Machine-learning estimates, not calculations

Compound & Space group & System & Theory & Remark & Result \\
\hline
GaP & F-43m & La migration by the vacancy mechanism, zinc-blende, on Ga's site, paired with a vacancy of Ga, charge -3 & ML-estimated r2SCAN & - & hopping barrier for long-range diffusion 2.44 eV \\
4H-SiC & - & Bi_C-Cu_i pair & ML-predicted HSE06 & - & energy gain upon Bi_C(-1) + Cu_i(+1) → Bi_C–Cu_i(0) 1.05 eV \\
rutile (TiO2) & - & Mg on Ti's site next to interstitial Na & estimated HSE06 & - & pair binding energy at total charge +1 0.24 eV \\
α-quartz SiO2 & P3221 & Br on O's site next to C on O's site & estimated HSE06 & - & binding energy (positive if they attract) (between neutral defects) 3.35 eV \\
wurtzite GaN & P63mc & Cl_N substitution paired with Te in place of one N atom & ML-predicted HSE06 & - & complex binding energy for total charge +1 0.17 eV \\
diamond cubic Si & Fd-3m & F_i defect and a single S atom replacing Si side by side & ML-predicted HSE06 & - & E_B (neutral) 1.86 eV \\
hexagonal GeO2 & - & Sn on the Ge sublattice as a nearest neighbour of substitutional K on the Ge site & estimated HSE06 & - & pair binding energy (K_Ge(+1) + Sn_Ge(0) → K_Ge–Sn_Ge(+1)) 0.6 eV \\
bixbyite In2O3 & - & substitutional S on the O site and interstitial F on neighbouring sites & ML-predicted HSE06 & - & energy lowering upon pairing, S_O(+6) + F_i(-1) → S_O–F_i(+5) 2.42 eV \\
wurtzite ZnO & - & substitutional Ga on the Zn site paired with substitutional Ta on the Zn site at nearest-neighbour distance & estimated HSE06 & - & neutral binding energy -0.48 eV \\
α-Al2O3 & - & Li on Al's site next to P on Al's site & ML-HSE06 & - & defect-pair binding energy for Li_Al(-2) + P_Al(+2) → Li_Al–P_Al(0) 2.18 eV \\
zinc-blende GaAs & - & O on As's site next to Se on As's site & ML-HSE06 & shallow levels aren't counted & thermodynamic charge transition level (+2/0) from the valence band 0.54 eV \\
cubic InP & F-43m & Ga_P-V_P pair & estimated HSE06 & shallow levels aren't counted & +3/+2 thermodynamic level below the CBM 1.31 eV \\